Rough figures, taken from calculations and perturbed at random.

The approximate hybrid DFT (HSE06) number for the conduction band offset E_c(Al₀.₅Ga₀.₅As) − E_c(GaAs) of the Al₀.₅Ga₀.₅As/GaAs(001) heterojunction is 0.20 eV.
At the approximate DFT (r2SCAN) level, the unrelaxed W_sep for largely disordered La₃Ru on a ZrO₂ substrate, with 2 interfacial O atoms per nm² (remark: a learned potential made the glass) is about 4.85 J/m².
For vacancy-assisted diffusion of substitutional Ta on Ti sites in rutile TiO₂ (-3 charge state), approximate DFT (r2SCAN) gives the upper bound on the 3D migration barrier as about 2.1 eV.
The lowest total energy found for defects 4.3 Å apart minus that of the nearest pair in the +3 charge state for Hf on In's site next to a vacancy of O in bixbyite In2O3 (Ia-3), according to approximate DFT (r2SCAN), is about -0.52 eV.
When Mg on Ga's site next to Si on Ga's site in β-Ga2O3 (C2/m) is treated with approximate hybrid DFT (HSE06), the association energy (isolated defects minus complex) for neutral pair from neutral constituents is about 3.37 eV.
Turning to an Y atom occupying a Zr lattice site next to a N atom occupying an O lattice site (YZr–NO) in monoclinic ZrO₂, the approximate PBE0 association energy (isolated defects minus complex) for (N(O)-Y(Zr))³⁺ formed from N(O)⁴⁺ + Y(Zr)⁻ amounts to about 0.6 eV.
Property: association energy (isolated defects minus complex) for E_F at the CBM; system: B on Si's site next to P on C's site in 4H-SiC (P63mc) (remark: B_Si–P_C(0) can rearrange into a lower defect); approximate hybrid DFT (HSE06) value: 1.4 eV.
Property: maximum saddle-point energy of jumps in which the solute moves; system: vacancy-assisted diffusion of substitutional B on Al sites in wurtzite AlN (-3 charge state); approximate DFT (r2SCAN) value: 1.42 eV.
The E_seg (from bulk Ge) for Ge on (110) Si with Bi substitution for either Ge or Si at the interface (1.59×10¹⁴ atoms/cm²), according to approximate DFT (r2SCAN), is about 0.1 eV.
According to approximate hybrid DFT (HSE06), the association energy (isolated defects minus complex) for neutral pair from neutral constituents for Si on B's site next to a vacancy of N in BN (F-43m) (remark: v_N can rearrange into a lower defect) equals about 5.6 eV.
For a vertical MoSi₂N₄/BiClTe heterostructure of monolayers (remark: this method failed a lab check: barrier for holes), we find the approximate r²SCAN+rVV10 with HSE06 band edges valence band offset E_v(BiClTe) − E_v(MoSi₂N₄) to be about 0.0 eV.
Applied to Mg on Sc's site next to Si on Sc's site in cubic Sc2O3 (Ia-3), approximate hybrid DFT (HSE06) gives the association energy (isolated defects minus complex) for neutral pair from neutral constituents as about 4.7 eV.
